Machine-learning estimates, not calculations

* rhombohedral Zr3O(10-11) with a cubic SrHg(100) overlayer: ML-estimated r2SCAN+rVV10 work of separation 2.13 J/m²
* tetragonal zirconia-structured ZrO2(101)–Hf(0001) interface: ML-estimated r2SCAN+rVV10 (remark: this method failed a lab check: a work of adhesion's change between two substrates) work of separation 2.35 J/m²
* ZrN(001)–Pd(111) interface: ML-estimated r2SCAN+rVV10 (remark: this method has passed no lab check, and failed one on pairs that react) work of separation 3.63 J/m²
* cubic NaF(100) with a rhombohedral CuRhO2(10-14) overlayer: ML-estimated r2SCAN+rVV10 work of separation 0.33 J/m²
* P6222 TaGe2(10-11) on Cmc21 MoP2(010): ML-estimated r2SCAN+rVV10 work of separation 1.97 J/m²
* trigonal CaCd2Sb2(0001) with a cubic ZrRh3(100) overlayer: ML-estimated r2SCAN+rVV10 (remark: this method failed a lab check: work of separation) work of separation 2.67 J/m²
* tetragonal Zr2Si(211) with an α-Pa(101) overlayer: ML-estimated r2SCAN+rVV10 work of separation 3.46 J/m²
* tetragonal NbAs(101) with a fcc Pt(110) overlayer: ML-estimated r2SCAN+rVV10 work of separation 3.93 J/m²
* tetragonal ZrS(001) with a B2 HoRh(100) overlayer: ML-estimated r2SCAN+rVV10 work of separation 2.04 J/m²
* monoclinic As2Te3(001) with a hexagonal YCu5(10-10) overlayer: ML-estimated r2SCAN+rVV10 (remark: this method failed a lab check: work of separation) work of separation 2.2 J/m²
* Ta3N5(110)–Bi(0001) interface: ML-estimated r2SCAN+rVV10 (remark: this method failed its lab check) work of separation 0.57 J/m²
* C15 YRh2(111) with an antifluorite Rh2P(100) overlayer: ML-estimated r2SCAN+rVV10 work of separation 4.21 J/m²
* tetragonal Li2CN2(101) with a trigonal MgCl2(0001) overlayer: ML-estimated r2SCAN+rVV10 work of separation 0.23 J/m²
* I-42m Cu2CdSiTe4(001) on R-3m CuRhO2(01-12): ML-estimated r2SCAN+rVV10 work of separation 0.89 J/m²
* B2 TbMg(110) with an A15 Nb3Au(100) overlayer: ML-estimated r2SCAN+rVV10 work of separation 2.77 J/m²
* orthorhombic MoO3(100) with an AlB2-type YSi2(11-20) overlayer: ML-estimated r2SCAN+rVV10 (remark: this method failed a lab check: work of separation) work of separation 2.42 J/m²
* trigonal SrZn2P2(0001) with a fluorite ThO2(111) overlayer: ML-estimated r2SCAN+rVV10 work of separation 1.64 J/m²
* Ca(111) on HfSi2(101) (C49 structure): ML-estimated r2SCAN+rVV10 (remark: this method has passed no lab check, and failed one on pairs that react) work of separation 2.01 J/m²
* Ruddlesden-Popper Ca3Ti2O7(100) with a tetragonal ZrO2(100) overlayer: ML-estimated r2SCAN+rVV10 work of separation 1.24 J/m²
* orthorhombic OsAs2(010) with a L10 MnPt(101) overlayer: ML-estimated r2SCAN+rVV10 (remark: this method failed a lab check: work of separation) work of separation 2.37 J/m²
* orthorhombic Sb2Se3(101) with an α-Pt2Si(112) overlayer: ML-estimated r2SCAN+rVV10 (remark: this method failed a lab check: work of separation) work of separation 1.07 J/m²
* P63/mmc Mg(0001) on Fd-3m HfW2(111): ML-estimated r2SCAN+rVV10 work of separation 3.66 J/m²
* corundum-structured Ga2O3(11−20)–Ti(0001) interface: ML-estimated r2SCAN+rVV10 (remark: this method failed a lab check: a work of adhesion's change between two substrates) work of separation 4.76 J/m²
* P63/mmc Re(10-11) on Fd-3m LuRh2(100): ML-estimated r2SCAN+rVV10 work of separation 4.47 J/m²
* Cmcm HfSi2(010) on Cmcm La3TaO7(001): ML-estimated r2SCAN+rVV10 (remark: this method failed a lab check: work of separation) work of separation 2.42 J/m²
* rhombohedral MgPSe3(0001) with an orthorhombic PbO(100) overlayer: ML-estimated r2SCAN+rVV10 work of separation 0.24 J/m²
* ilmenite-type CaSnO3(10-14) with a tetragonal CoPt(001) overlayer: ML-estimated r2SCAN+rVV10 (remark: this method failed a lab check: work of separation) work of separation 1.99 J/m²
* Mo-terminated Mo3Si(110)–CuAu(101) interface: ML-estimated r2SCAN+rVV10 (remark: this method has passed no lab check, and failed one on pairs that react) work of separation 3.42 J/m²
* cubic Fe(100) with an orthorhombic CaTi2O4(001) overlayer: ML-estimated r2SCAN+rVV10 work of separation 2.51 J/m²
* hexagonal PbI2(0001) [4H polytype] with a cubic MgAg(111) overlayer: ML-estimated r2SCAN+rVV10 (remark: this method failed a lab check: work of separation) work of separation 0.32 J/m²
* hexagonal Nb2GaC(0001) with a B2 TbMg(100) overlayer: ML-estimated r2SCAN+rVV10 work of separation 3.3 J/m²
* cubic K2SnCl6(110) with a cubic Ca(111) overlayer: ML-estimated r2SCAN+rVV10 (remark: this method failed a lab check: work of separation) work of separation 2.15 J/m²